crystal; symmetry; system; method; remark; result
InSnTe3; P-31m; -; ML-r2SCAN+rVV10; -; bulk modulus 24.3 GPa
V8CrSn8W7; Cm; -; ML-r2SCAN; -; shear modulus 72 GPa
Na2YPuSe4; P2/m; -; ML-r2SCAN; -; electron effective mass 11.5 electron masses
SbGeO3; P-31m; calculated at 300 K; ML-r2SCAN; -; isotopically pure lattice thermal conductivity 7.6 W/(m K)
amorphous La56Bi17Ta15Y12 oxide; -; -; ML-r2SCAN with HSE06's shift; "a learned potential made the glass; this method failed a lab check"; estimated Tauc gap 3.94 eV
CdIn2SeS3; P2_1; -; ML-r2SCAN+D4; -; mean lattice thermal conductivity with one isotope of each element at 300 K by the Boltzmann equation in r2SCAN 4.2 W/(m K)
NbCo4Ni4; P-3m1; (01-13) surface; ML-r2SCAN; -; work function 4.82 eV
NiGa on AlGaN2(10-10); -; -; ML-r2SCAN with HSE06 band edges; this method failed a lab check; electron barrier 1.95 eV
ZrRhSi3; Cmmm; -; ML-r2SCAN; -; phonon-limited resistivity at 300 K 39.3 μΩ cm
CrTaO4; P2/c; -; ML-r2SCAN, quasi-harmonic to first order; -; mean linear thermal expansion at 300 K by r2SCAN 4.1 10⁻⁶/K
Sc5Sn3/4H-SiC (000-1) interface; -; -; ML-r2SCAN; -; interface energy 1.36 J/m²
film of rhenium (0001) on yttrium phosphate (100); -; -; ML-r2SCAN+rVV10 with HSE06 band edges; -; electron barrier 3.59 eV
In0.5625Al0.1875Ga0.25As/InAlAs (In fraction 0.4375) heterostructure on a (001) In0.3125Ga0.6875As substrate; -; -; ML-HSE06 + SOC; this method failed a lab check; hole barrier from the first layer into the second 0.24 eV
film of iridium (111) on tantalum hemicarbide (01−12); -; -; ML-r2SCAN+rVV10; this method failed a lab check; work of separation 4.75 J/m²
Cd0.125Mg0.875S0.9375Se0.0625/Al0.25Ga0.75As0.8125Sb0.1875 on GaAs(001); -; -; ML-HSE06 + SOC; this method failed a lab check; hole barrier from the first layer into the second -2.40 eV
PuIr2; Fd-3m; neutral Pu monovacancy, Pu-rich conditions; ML-r2SCAN; -; formation energy 3.26 eV